Rough figures, taken from calculations and perturbed at random.

Estimated pairing energy for Ga(Zr)^- + Ti(Zr)^2- → (Ga(Zr)–Ti(Zr))^3- (positive if bound) for a substitutional gallium impurity at the zirconium site next to a substitutional titanium impurity at the zirconium site in monoclinic ZrO2 (P2_1/c) (approximate HSE06): about -0.4 eV.
For F on O's site next to interstitial O in β-Ga2O3 (C2/m) (remark: the host may rearrange around F_O–O_i(+2)), the pairing energy for F(O)^+ + O(i)^+ → (F(O)–O(i))^2+ (positive if bound) at the approximate HSE06 level of theory is -0.3 eV.
Method: approximate r2SCAN; property: pairing energy for C(O)^4+ + F(O)^+ → (C(O)–F(O))^5+ (positive if bound); structure: a substitutional carbon impurity at the oxygen site next to a substitutional fluorine impurity at the oxygen site in bixbyite In2O3 (Ia-3) (remark: the host may rearrange around C_O–F_O(+5); C_O–F_O(+5) may not be converged; the host may rearrange around C_O(+4)); value: -1.0 eV.
The pairing energy for Sn(In)^+ + F(i)^0 → (Sn(In)–F(i))^+ (positive if bound) for a substitutional tin impurity at the indium site next to fluorine in an interstitial position in ZnGaInO4 (P2/m, ordered alloy) (remark: Sn_In–F_i(+1) is lower with its parts further apart; the host may rearrange around Sn_In–F_i(+1); Sn_In–F_i can rearrange into a lower defect; F_i can rearrange into a lower defect), according to approximate HSE06, is -0.3 eV.
For a system consisting of a substitutional carbon impurity at the oxygen site next to a substitutional sulfur impurity at the oxygen site in alpha-quartz SiO2 (remark: C_O–S_O(-2) has rearranged away from the named sites), the approximate r2SCAN pairing energy for C(O)^2- + S(O)^0 → (C(O)–S(O))^2- (positive if bound) is about 1.4 eV.
For Al on Hf's site next to Ca on Hf's site in monoclinic HfO2 (P21/c), the pairing energy for Fermi level at the conduction band minimum (positive if bound) expected from approximate HSE06 is about 0.07 eV.
The approximate PBE0 data give the pairing energy for B(Si)^- + Ti(Hf)^- → (B(Si)–Ti(Hf))^2- (positive if bound) for B on Si's site next to Ti on Hf's site in HfSiO4 (I41/amd) as -0.36 eV.
The table lists the approximate r2SCAN pairing energy for Cl(S)^+ + V(S)^2- → (Cl(S)–V(S))^- (positive if bound) for a substitutional chlorine impurity at the sulfur site next to a sulfur monovacancy in zinc-blende ZnS (F-43m) (remark: the host may rearrange around Cl_S–v_S(-1)) as about 0.86 eV.
The short answer is that the approximate HSE06 pairing energy for N(O)^+ + F(i)^- → (N(O)–F(i))^0 (positive if bound) for a substitutional nitrogen impurity at the oxygen site next to fluorine in an interstitial position in monoclinic ZrO2 (P2_1/c) (remark: N_O–F_i(0) can rearrange into a lower defect; N_O–F_i can rearrange into a lower defect; F_i can rearrange into a lower defect) is 0.96 eV.
For interstitial H next to interstitial H in monoclinic ZrO2 (P21/c), the pairing energy for H(i)^+ + H(i)^+ → (H(i)–H(i))^2+ (positive if bound) at the approximate PBE0 level of theory is -0.11 eV.
Applied to a substitutional tin impurity at the indium site next to a native oxygen interstitial in ZnGaInO4 (P2/m, ordered alloy), approximate HSE06 gives the pairing energy for Sn(In)^+ + O(i)^+ → (Sn(In)–O(i))^2+ (positive if bound) as -0.84 eV.
Q: What is the approximate HSE06 pairing energy for Fermi level at the valence band maximum (positive if bound) for Be on C's site next to Be on C's site in C (Fd-3m)? A: about 3.44 eV.
Using approximate HSE06, we find that the pairing energy for Sb(Sn)^+ + Sb(Sn)^+ → (Sb(Sn)–Sb(Sn))^2+ (positive if bound) for Sb on Sn's site next to Sb on Sn's site in rutile SnO2 (P42/mnm) is -0.6 eV.
Approximate PBE0 puts the pairing energy for Be(Al)^- + Ti(Al)^+ → (Be(Al)–Ti(Al))^0 (positive if bound) for a substitutional beryllium impurity at the aluminum site next to a substitutional titanium impurity at the aluminum site in 2H-AlN at 0.4 eV.
